Rough figures, taken from calculations and perturbed at random

We ran approximate HSE06 on the Zn_Al substitutional defect and C at a site normally held by O side by side in α-Al2O3 and found that its energy of the +1/-1 transition below the conduction band bottom is 4.75 eV.